# Approximate values from a learned model for possibly hypothetical materials

Crystal & Theory & Remark & Electron barrier [eV] \\
\hline
Nb3Au on Ga2AsP(110) & ML-r²SCAN with HSE06 band edges & this method failed a lab check & 0.98 \\
TaNi2Ga on BeTe(110) & ML-r²SCAN with HSE06 band edges & this method failed a lab check & 1.73 \\
VPd2 on Si(001), with segregated Zr & ML-r²SCAN with HSE06 band edges & this method failed a lab check & 0.52 \\
HfSn on AlGaSb2(001) & ML-r²SCAN with HSE06 band edges & this method failed a lab check & 0.41 \\
La2Sn5 on diamond(111) & ML-r²SCAN with HSE06 band edges & this method failed a lab check & 4.07 \\
W on AlN(0001) & ML-r²SCAN with HSE06 band edges & this method failed a lab check & 2.81 \\
Ni2P on In2AsP(001) & ML-r²SCAN with HSE06 band edges & this method failed a lab check & 0.03 \\
Ta3Sb on GaSb(110) & ML-r²SCAN with HSE06 band edges & this method failed a lab check & 0.40 \\
PtSn2 on 6H-SiC(000-1) & ML-r²SCAN with HSE06 band edges & this method failed a lab check & 1.13 \\
TiNi on InAlP2(110) & ML-r²SCAN with HSE06 band edges & this method failed a lab check & 0.91 \\
IrO2 on Si(110) & ML-r²SCAN with HSE06 band edges & this method failed a lab check & 0.46 \\
LaSn3 on 6H-SiC(000-1) & ML-r²SCAN with HSE06 band edges & this method failed a lab check & 2.27 \\